Surrogate-model predictions

{"compound": "rhenium(0001) in contact with lithium fluoride (110)", "method": "ML-r2SCAN+rVV10", "remark": "this method failed a lab check: a work of adhesion's change between two substrates", "reversible work per unit area to separate the interface into two free surfaces [J m-2]": 0.6}
{"compound": "cubic tantalum nitride (100)/rhombohedral Bi₂Te₂S(0001)", "method": "ML-r2SCAN+rVV10", "remark": "this method failed a lab check: work of separation", "work per unit area to separate the interface into two free surfaces [J m-2]": 0.8}
{"compound": "perovskite Ti₃AlN(110)/tetragonal MnPd(001)", "method": "ML-r2SCAN+rVV10", "work per unit area to separate the interface into two free surfaces [J m-2]": 4}
{"compound": "osmium(0001) in contact with hafnium disilicide (111)", "method": "ML-r2SCAN+rVV10", "remark": "this method has passed no lab check, and failed one on pairs that react", "reversible work per unit area to separate the interface into two free surfaces [J m-2]": 4.5}
{"compound": "tantalum(110) in contact with yttrium hexaboride (111)", "method": "ML-r2SCAN+rVV10", "remark": "this method has passed no lab check, and failed one on pairs that react", "reversible work per unit area to separate the interface into two free surfaces [J m-2]": 4.4}
{"compound": "La(001) on TiO2(110) (brookite structure)", "method": "ML-r2SCAN+rVV10", "remark": "this method failed a lab check: a work of adhesion's change between two substrates", "reversible work per unit area to separate the interface into two free surfaces [J m-2]": 2.2}
{"compound": "sodium(110) in contact with B-terminated scandium diboride (112̄1)", "method": "ML-r2SCAN+rVV10", "remark": "this method has passed no lab check, and failed one on pairs that react", "reversible work per unit area to separate the interface into two free surfaces [J m-2]": 1.5}
{"compound": "I-4 ZnGa2S4(100) on P4/nmm WO3(001)", "method": "ML-r2SCAN+rVV10", "work per unit area to separate the interface into two free surfaces [J m-2]": 0.2}
{"compound": "tetragonal tungsten monoboride (001)/C15 LuIr₂(110)", "method": "ML-r2SCAN+rVV10", "work per unit area to separate the interface into two free surfaces [J m-2]": 4.4}
{"compound": "cubic cobalt aluminide (100)/monoclinic zinc diarsenide (100)", "method": "ML-r2SCAN+rVV10", "remark": "this method failed a lab check: work of separation", "work per unit area to separate the interface into two free surfaces [J m-2]": 3.1}
{"compound": "cubic Mo₃Ga(100)/silica(001) (P4₁2₁2)", "method": "ML-r2SCAN+rVV10", "remark": "this method failed a lab check: work of separation", "work per unit area to separate the interface into two free surfaces [J m-2]": 3.2}
{"compound": "α-Ta(110)/orthorhombic Rb₂PtS₂(001)", "method": "ML-r2SCAN+rVV10", "remark": "this method failed a lab check: work of separation", "work per unit area to separate the interface into two free surfaces [J m-2]": 0.4}
{"compound": "orthorhombic barium iodide (001)/monoclinic hafnium trisulfide (001)", "method": "ML-r2SCAN+rVV10", "work per unit area to separate the interface into two free surfaces [J m-2]": 0.2}
{"compound": "fcc palladium(100)/rock-salt terbium nitride (100)", "method": "ML-r2SCAN+rVV10", "remark": "this method failed a lab check: work of separation", "work per unit area to separate the interface into two free surfaces [J m-2]": 2.5}
{"compound": "monoclinic molybdenum dioxide (100)/cubic LuPd(111)", "method": "ML-r2SCAN+rVV10", "work per unit area to separate the interface into two free surfaces [J m-2]": 2.4}
{"compound": "tetragonal dicobalt boride (211)/orthorhombic barium germanate (001)", "method": "ML-r2SCAN+rVV10", "remark": "this method failed a lab check: work of separation", "work per unit area to separate the interface into two free surfaces [J m-2]": 0.9}
{"compound": "tetragonal iron platinum (101)/hexagonal barium nickelate (112̄0)", "method": "ML-r2SCAN+rVV10", "remark": "this method failed a lab check: work of separation", "work per unit area to separate the interface into two free surfaces [J m-2]": 1.5}
{"compound": "cubic calcium sulfide (100)/sulvanite-type copper vanadium selenide (100)", "method": "ML-r2SCAN+rVV10", "work per unit area to separate the interface into two free surfaces [J m-2]": 0.8}
{"compound": "rutile ruthenium dioxide (100)/orthorhombic potassium triselenide (100)", "method": "ML-r2SCAN+rVV10", "remark": "this method failed a lab check: work of separation", "work per unit area to separate the interface into two free surfaces [J m-2]": 1}
{"compound": "tetragonal TiAlN₂(001) [rock salt (100)]/trigonal CaCd₂P₂(0001)", "method": "ML-r2SCAN+rVV10", "remark": "this method failed a lab check: work of separation", "work per unit area to separate the interface into two free surfaces [J m-2]": 1}
{"compound": "calcium(111) in contact with rock salt-structured tantalum nitride (001)", "method": "ML-r2SCAN+rVV10", "remark": "this method has passed no lab check, and failed one on pairs that react", "reversible work per unit area to separate the interface into two free surfaces [J m-2]": 1.5}
{"compound": "D88 pentatitanium trisilicide (101̄0)/orthorhombic hafnium disilicide (010)", "method": "ML-r2SCAN+rVV10", "work per unit area to separate the interface into two free surfaces [J m-2]": 4.4}
{"compound": "tetragonal Ba₂Nb₅O₉(001)/tetragonal scandium vanadate (110)", "method": "ML-r2SCAN+rVV10", "remark": "this method failed a lab check: work of separation", "work per unit area to separate the interface into two free surfaces [J m-2]": 1.3}
{"compound": "WC-type molybdenum phosphide (101̄0)/trigonal hafnium disulfide (0001)", "method": "ML-r2SCAN+rVV10", "remark": "this method failed a lab check: work of separation", "work per unit area to separate the interface into two free surfaces [J m-2]": 0.4}